{"formula": "TiB/CdZnTe2(110) Schottky junction", "xc": "ML-r2SCAN with HSE06 band edges", "remark": "this method failed a lab check", "electron injection barrier [eV]": 0.4}
{"formula": "RhO2/β-Ga2O3(-201) Schottky junction", "xc": "ML-r2SCAN with HSE06 band edges", "remark": "this method failed a lab check", "electron injection barrier [eV]": 2.0}
{"formula": "ZrBi/AlGaN2(0001) Schottky junction", "xc": "ML-r2SCAN with HSE06 band edges", "remark": "this method failed a lab check", "electron injection barrier [eV]": 1.3}
{"formula": "VN/ZnO(10-10) Schottky junction", "xc": "ML-r2SCAN with HSE06 band edges", "remark": "this method failed a lab check", "electron injection barrier [eV]": -0.1}
{"formula": "MoPt2Si3/AlN(0001) Schottky junction", "xc": "ML-r2SCAN with HSE06 band edges", "remark": "this method failed a lab check", "electron injection barrier [eV]": 2.8}
{"formula": "NbRh on CdS(0001)", "xc": "ML-r2SCAN with HSE06 band edges", "remark": "this method failed a lab check", "electron injection barrier [eV]": -0.1}
{"formula": "Ta2Ni on InGaP2(001)", "xc": "ML-r2SCAN with HSE06 band edges", "remark": "this method failed a lab check", "electron injection barrier [eV]": 0.8}
{"formula": "Zr3Au/Ge(100) Schottky junction", "xc": "ML-r2SCAN with HSE06 band edges", "remark": "this method failed a lab check", "electron injection barrier [eV]": 0.4}
{"formula": "PtZn/β-Ga2O3(001) Schottky junction", "xc": "ML-r2SCAN with HSE06 band edges", "remark": "this method failed a lab check", "electron injection barrier [eV]": 1.0}
{"formula": "SrVO3/AlN(0001) Schottky junction", "xc": "ML-r2SCAN with HSE06 band edges", "remark": "this method failed a lab check", "electron injection barrier [eV]": 2.9}
{"formula": "LaSi on InAlAs2(001)", "xc": "ML-r2SCAN with HSE06 band edges", "remark": "this method failed a lab check", "electron injection barrier [eV]": 0.2}
{"formula": "LaCu2/β-Ga2O3(010) Schottky junction", "xc": "ML-r2SCAN with HSE06 band edges", "remark": "this method failed a lab check", "electron injection barrier [eV]": 0.2}
{"formula": "Sc2Pt/InAlP2(110) Schottky junction", "xc": "ML-r2SCAN with HSE06 band edges", "remark": "this method failed a lab check", "electron injection barrier [eV]": 0.8}
{"formula": "Er5Si3/InAlAs2(001) Schottky junction", "xc": "ML-r2SCAN with HSE06 band edges", "remark": "this method failed a lab check; 4f levels left out", "electron injection barrier [eV]": 0.2}
{"formula": "Zr5Pb3/AlN(000-1) Schottky junction", "xc": "ML-r2SCAN with HSE06 band edges", "remark": "this method failed a lab check", "electron injection barrier [eV]": 2.2}
{"formula": "VH2/Si(100) Schottky junction", "xc": "ML-r2SCAN with HSE06 band edges", "remark": "this method failed a lab check", "electron injection barrier [eV]": 0.4}
{"formula": "Nb3Pb/4H-SiC(000-1) Schottky junction", "xc": "ML-r2SCAN with HSE06 band edges", "remark": "this method failed a lab check", "electron injection barrier [eV]": 1.7}
{"formula": "Ta5Si3/β-Ga2O3(001) Schottky junction", "xc": "ML-r2SCAN with HSE06 band edges", "remark": "this method failed a lab check", "electron injection barrier [eV]": 0.3}
{"formula": "Zr2Si/ZnO(0001) Schottky junction", "xc": "ML-r2SCAN with HSE06 band edges", "remark": "this method failed a lab check", "electron injection barrier [eV]": -0.5}
{"formula": "Ta3Sn/GaN(0001) Schottky junction", "xc": "ML-r2SCAN with HSE06 band edges", "remark": "this method failed a lab check", "electron injection barrier [eV]": 0.5}
{"formula": "Co3B on diamond(001)", "xc": "ML-r2SCAN with HSE06 band edges", "remark": "this method failed a lab check", "electron injection barrier [eV]": 4.3}
{"formula": "Ti2Cu3/6H-SiC(0001) Schottky junction", "xc": "ML-r2SCAN with HSE06 band edges", "remark": "this method failed a lab check", "electron injection barrier [eV]": 0.9}
{"formula": "ScGa/Ga2AsSb(001) Schottky junction", "xc": "ML-r2SCAN with HSE06 band edges", "remark": "this method failed a lab check", "electron injection barrier [eV]": 0.0}
{"formula": "TiAl3/AlSb(110) Schottky junction", "xc": "ML-r2SCAN with HSE06 band edges", "remark": "this method failed a lab check", "electron injection barrier [eV]": 0.9}